* hexagonal V<sub>3</sub>O<sub>8</sub> [#194]: ML-r2SCAN+U shifted to the HSE06 gap Abbe number V<sub>d</sub> 9
* CsRb2CdH5 [I4/mcm]: ML-r2SCAN+rVV10 shifted to the HSE06 gap Abbe number V<sub>d</sub> 20
* triclinic Cu<sub>2</sub>MgCo<sub>4</sub>(PO<sub>4</sub>)<sub>6</sub> [#1]: ML-r2SCAN+U shifted to the HSE06 gap Abbe number V<sub>d</sub> 10
* Ga3AlCl6 [Cmc21]: ML-r2SCAN+rVV10 shifted to the HSE06 gap Abbe number V<sub>d</sub> 17
* cubic Fr<sub>2</sub>NaAlH<sub>6</sub> [#225]: ML-r2SCAN shifted to the HSE06 gap Abbe number V<sub>d</sub> 24
* triclinic Mn<sub>3</sub>AuCr<sub>2</sub>(PO<sub>4</sub>)<sub>6</sub> [#1]: ML-r2SCAN+U shifted to the HSE06 gap Abbe number V<sub>d</sub> 10
* Ra2HfO4 [I4/mmm]: ML-r2SCAN shifted to the HSE06 gap Abbe number V<sub>d</sub> 39
* tetragonal Sr<sub>2</sub>SiO<sub>4</sub> [#139]: ML-r2SCAN shifted to the HSE06 gap Abbe number V<sub>d</sub> 58
* triclinic Be<sub>18</sub>H<sub>18</sub>O<sub>2</sub> [#2]: ML-r2SCAN+rVV10 shifted to the HSE06 gap Abbe number V<sub>d</sub> 17
* orthorhombic KYMo<sub>2</sub>O<sub>8</sub> [#62]: ML-r2SCAN shifted to the HSE06 gap Abbe number V<sub>d</sub> 30
* monoclinic Mn<sub>3</sub>FeV<sub>2</sub>(PO<sub>4</sub>)<sub>6</sub> [#8]: ML-r2SCAN+U shifted to the HSE06 gap Abbe number V<sub>d</sub> 10
* orthorhombic K<sub>2</sub>SiO<sub>3</sub> [#47]: ML-r2SCAN shifted to the HSE06 gap Abbe number V<sub>d</sub> 67
* CaPdF5 [C2/c]: ML-r2SCAN+U shifted to the HSE06 gap Abbe number V<sub>d</sub> 6.1
* BaHf4(PO4)6 [R-3]: ML-r2SCAN shifted to the HSE06 gap Abbe number V<sub>d</sub> 60
* CsLi2TlTiO4 [P1]: ML-r2SCAN+rVV10 shifted to the HSE06 gap Abbe number V<sub>d</sub> 23
* triclinic N<sub>16</sub>H<sub>19</sub>CrSe<sub>2</sub> [#2]: ML-r2SCAN+rVV10 shifted to the HSE06 gap Abbe number V<sub>d</sub> 34